In place of calculations or measurements, all entries below give a machine-learned model's estimate of what the named method would yield. Some random noise has been added.

For the complex formed when an interstitial Zn atom joins a vacant site bordered by four Bi in substitutional positions in Si (Fd-3m) (remark: all defects neutral), we find the ML-predicted HSE06 stepwise interstitial binding energy to be 1.1 eV.
Within the ML-predicted HSE06 approximation, the binding energy (neutral pair relative to its separate neutral parts, positive if bound) for the first-neighbour pair formed by a single Pd interstitial and substitutional Mg on the Ge site in SiGe (F-43m) takes the value 1.9 eV.
For a system consisting of silicon containing the Ta interstitial and a substitutional Pd atom as nearest neighbours, the ML-predicted HSE06 pair binding energy (neutral charge states, negative if unbound) is about 1.81 eV.
The neutral-pair binding energy (positive when the pair is more stable than its separate neutral parts) for the 1NN complex of Mg on a host lattice site with Cu at an interstitial site in Ge (Fd-3m), according to ML-predicted HSE06, is 1.2 eV.
As for the nearest-neighbour configuration of Bi on a host lattice site and one Ni atom in place of a host Si atom in silicon, the pair stabilization energy (energy saved by combining two neutral defects into a neutral complex) with ML-predicted HSE06 comes out at 1.4 eV.
We consider interstitial Ag immediately neighbouring one Zr atom in place of a host Si atom in Si (Fd-3m), for which the ML-predicted HSE06 pair stabilization energy (energy saved by combining two neutral defects into a neutral complex) is about 2.29 eV.
For reference, the ML-predicted HSE06 interstitial detachment energy (cost of moving the added interstitial far from the cluster, all species neutral) for a cluster of four Al substituted next to a vacancy in germanium after capturing a single Au interstitial is 4.36 eV.
We consider SiGe, ordered as zinc blende (the real alloy is random) containing the Ru-on-Si substitution and the Sc interstitial as nearest neighbours, for which the ML-predicted HSE06 binding energy (neutral pair relative to its separate neutral parts, positive if bound) is 1.7 eV.
In ML-predicted HSE06, the pair stabilization energy (energy saved by combining two neutral defects into a neutral complex) associated with substitutional Hf on the Ge site adjacent to P at a site normally held by Ge in germanium is 1.33 eV.
For the C_Si substitutional defect next to one N atom in place of a host Si atom in silicon, we find the ML-predicted HSE06 binding energy (neutral pair relative to its separate neutral parts, positive if bound) to be 0.6 eV.
The binding energy (energy released when two neutral defects form a neutral pair) for Bi at a site normally held by Si paired with interstitial Hf at nearest-neighbour distance in silicon, according to ML-predicted HSE06, is 0.4 eV.
Property: sequential binding energy (energy with which the preformed neutral cluster holds one further neutral interstitial); system: the defect in silicon made by adding Pd at an interstitial site to the Al2V cluster; ML-predicted HSE06 value: 3.06 eV.
Density functional theory with ML-predicted HSE06 puts the attachment energy (one extra neutral interstitial joining a neutral cluster, positive if bound) for silicon containing an extra Zn atom between lattice sites attached to a dopant-vacancy complex of composition NV at 4.94 eV.
[ML-predicted HSE06] The pairwise binding energy for a defect pair in SiGe, ordered as zinc blende (the real alloy is random) with Cu at a site normally held by Si next to Ag on the Si sublattice (remark: all defects neutral) is about 0.38 eV.
The incremental binding energy (separate cluster and interstitial minus the combined complex, all neutral) for an extra W atom between lattice sites trapped by a cluster of one Zn substituted next to a vacancy in germanium, according to ML-predicted HSE06, is about 2.69 eV.
Q: What is the ML-predicted HSE06 sequential binding energy (energy with which the preformed neutral cluster holds one further neutral interstitial) for the O interstitial bound to a vacancy decorated with one B on adjacent substitutional sites in Si? A: about 2.5 eV.
Entry for an extra Ni atom between lattice sites added to a vacancy with four C on neighbouring lattice sites in Si (Fd-3m): ML-predicted HSE06 incremental binding energy (separate cluster and interstitial minus the combined complex, all neutral) = about 1.23 eV.
